Surrogate-model predictions

## cubic BaMoO₃ (100)/cubic ScPt (110) interface
surrogate r2SCAN+rVV10 results
work of separation (WoS): 2.12 J m-2

## monoclinic Ta₆S (100)/cubic Ti₂C (110) interface
surrogate r2SCAN+rVV10 results
work of separation (WoS): 3.8 J m-2

## NaCl-type InTe (111)/hexagonal NiSb (101̄1) interface
surrogate r2SCAN+rVV10 results
work of separation (WoS): 1.58 J m-2

## Fm-3m Al(111) on Cmmm BiTi8O7(010)
surrogate r2SCAN+rVV10 results
work of separation (WoS): 1.46 J m-2

## Sc (0001)/B-terminated rhombohedral MoB2-type MoB₂ (0001)
surrogate r2SCAN+rVV10 results
remark: this method has passed no lab check, and failed one on pairs that react
interfacial cleavage energy: 5.38 J m-2

## cubic PbTe (100)/orthorhombic YF₃ (010) interface
surrogate r2SCAN+rVV10 results
work of separation (WoS): 0.24 J m-2

## B2 HoHg (111)/tetragonal Hf₃Te₂ (001) interface
surrogate r2SCAN+rVV10 results
work of separation (WoS): 1.22 J m-2

## cubic Nb₃Sn (111)/cubic Rb₂O (111) interface
surrogate r2SCAN+rVV10 results
remark: this method failed a lab check: work of separation
work of separation (WoS): 0.42 J m-2

## ζ-Fe2N-type V₂C (010)/tetragonal Sr₂ZnN₂ (110) interface
surrogate r2SCAN+rVV10 results
remark: this method failed a lab check: work of separation
work of separation (WoS): 3.13 J m-2

## 3C-Ag (110)/orthorhombic LaAsTe (001) interface
surrogate r2SCAN+rVV10 results
remark: this method failed a lab check: work of separation
work of separation (WoS): 1.24 J m-2

## orthorhombic SrN₆ (011)/β-SiB₃ (010) interface
surrogate r2SCAN+rVV10 results
work of separation (WoS): 1.46 J m-2

## cubic BaZrO₃ (100)/cubic Ag₂O (100) interface
surrogate r2SCAN+rVV10 results
work of separation (WoS): 1.78 J m-2